Machine-learning estimates:

With ML-r²SCAN+rVV10 with HSE06 band edges, we obtain for a BaNiF$_6$(10-10)/Bi$_2$GeO$_5$(100) junction a barrier height for holes going from the film to the substrate of -2.61 eV. With ML-r²SCAN+rVV10 with HSE06 band edges, we obtain for a ZnAl$_2$O$_4$(110)/InSb(110) junction a barrier height for holes going from the film to the substrate of -3.46 eV. With ML-r²SCAN+rVV10 with HSE06 band edges, we obtain for Fm-3m CaF2(111) on Fm-3m SrF2(110), fit 2 a barrier height for holes going from the film to the substrate of -0.01 eV. Calculations on a KZnF$_3$(100)/tetragonal HfO$_2$(100) junction, lattice match 2 with ML-r²SCAN+rVV10 with HSE06 band edges yield a barrier height for holes going from the film to the substrate of -1.08 eV. With ML-r²SCAN+rVV10 with HSE06 band edges, we obtain for an In$_4$Sn$_3$O$_{12}$(001)/trigonal La$_2$O$_3$(0001) junction a barrier height for holes going from the film to the substrate of -0.93 eV. Calculations on an AlGaAs$_2$(100) [zincblende (110)]/TlBr(110) junction with ML-r²SCAN+rVV10 with HSE06 band edges yield a barrier height for holes going from the film to the substrate of 1.63 eV. Calculations on R-3c LaAlO3(11-20) on R3m GeTe(11-20), fit 2 with ML-r²SCAN+rVV10 with HSE06 band edges yield a barrier height for holes going from the film to the substrate of -3.58 eV. Calculations on a ZrSe$_3$(001)/YScO$_3$(100) junction with ML-r²SCAN+rVV10 with HSE06 band edges yield a barrier height for holes going from the film to the substrate of 1.00 eV. With ML-r²SCAN+rVV10 with HSE06 band edges, we obtain for Fm-3m SrF2(110) on Fd-3m ZnCr2O4(110) a barrier height for holes going from the film to the substrate of -3.26 eV. With ML-r²SCAN+rVV10 with HSE06 band edges, we obtain for a LaLuO$_3$(100)/P$_2$O$_5$(100) junction a barrier height for holes going from the film to the substrate of 3.40 eV. Calculations on R-3c LaAlO3(10-14) on I4mm BaSrTi2O6(100) [perovskite (110)], fit 2 with ML-r²SCAN+rVV10 with HSE06 band edges yield a barrier height for holes going from the film to the substrate of -0.23 eV. With ML-r²SCAN+rVV10 with HSE06 band edges, we obtain for a SiC(110) (F-43m)/LaCuO$_2$(01-12) junction a barrier height for holes going from the film to the substrate of 0.64 eV. With ML-r²SCAN+rVV10 with HSE06 band edges, we obtain for a CaTe(100)/CaMg$_2$Bi$_2$(0001) junction, lattice match 2 a barrier height for holes going from the film to the substrate of -1.65 eV. Calculations on a CaSe(100)/Li$_2$S(111) junction with ML-r²SCAN+rVV10 with HSE06 band edges yield a barrier height for holes going from the film to the substrate of 0.73 eV. Calculations on P31c Si3N4(10-10) on C2/m ZnV2O6(001) with ML-r²SCAN+rVV10 with HSE06 band edges yield a barrier height for holes going from the film to the substrate of 1.65 eV. With ML-r²SCAN+rVV10 with HSE06 band edges, we obtain for a CaSO$_4$(100)/cubic CdS(111)A junction a barrier height for holes going from the film to the substrate of -2.82 eV.